Surrogate-model predictions

surrogate HSE06 run on wurtzite AlN, Co_i interstitial beside Si on the Al site finished: stabilization energy of the pair in Si_Al(+1) + Co_i(-1) → Si_Al–Co_i(0) = 1.08 eV
ML-HSE06 run on zinc-blende GaAs in F-43m, B on Ga's site next to Mo on Ga's site (remark: shallow levels aren't counted) finished: energy of the +1/0 transition above the valence band top = 0.74 eV